crystal & theory & interfacial energy [J m-2] \\
\hline
Nb$_{3}$Se$_{4}$ on top of H-terminated diamond (111) & ML-r²SCAN & -0.02 \\
Zr2Si on H-terminated diamond(111) & ML-r²SCAN & 1.03 \\
TiSi on top of 6H-SiC (000-1) & ML-r²SCAN & 1.99 \\
NiAl on top of Si (100), with Se segregated at the interface & ML-r²SCAN & 1.13 \\
PdCu$_{3}$ on top of InAlAs$_{2}$ (110) & ML-r²SCAN & 0.64 \\
Ti$_{2}$Pd$_{3}$ on top of AlN (0001) & ML-r²SCAN & 1.93 \\
Rh2Sb on 4H-SiC(0001) & ML-r²SCAN & 0.81 \\
Nb$_{3}$In on top of Ga$_{2}$AsP (001) & ML-r²SCAN & 0.31 \\